SrIn6Sn (Cmmm); ML-r2SCAN; plasma frequency: 6.1 eV
MgV4S8 (C2/m); ML-r2SCAN; plasma frequency: 0.8 eV
Ni3RuAl4 (P4/mmm); ML-r2SCAN; plasma frequency: 5.0 eV
Mo2Ni9Ir (P4/mmm); ML-r2SCAN; plasma frequency: 3.1 eV
CuV3Fe8 (R3m); ML-r2SCAN; plasma frequency: 3.2 eV
BaNiPuS3 (Cmcm); ML-r2SCAN; plasma frequency: 0.8 eV
CaAgSn (C2/m); ML-r2SCAN; plasma frequency: 3.8 eV
Hf3Ti3ZnBi2 (P-62m); ML-r2SCAN; plasma frequency: 1.8 eV